Machine-learning estimates, not calculations

ML-r2SCAN+rVV10 predicts that protactinium(110) [I4/mmm] with a Ru2B3(10-12) [P6_3/mmc] overlayer has a work per unit area to separate the interface into two free surfaces of 5 J/m^2. ML-r2SCAN+rVV10 gives copper aluminum diselenide (110) [I-42d] with a CdZnTe2(100) [P-4m2] [zincblende (110)] overlayer a work per unit area to separate the interface into two free surfaces of 0.4 J/m^2. ML-r2SCAN+rVV10 gives Pm-3n V3Sb(110) on Im-3m Nb(110) a work per unit area to separate the interface into two free surfaces of 4.7 J/m^2. ML-r2SCAN+rVV10 gives calcium(111) [Fm-3m] with a lanthanum(0001) [P6_3/mmc] overlayer a work per unit area to separate the interface into two free surfaces of 1.3 J/m^2.